Properties predicted by machine learning for known or invented materials.

[ML-r²SCAN + SOC] orthorhombic Ba2LaYInB3O11 (space group No. 62): valence-band spin-splitting strength α_v = 0.0000 eV Å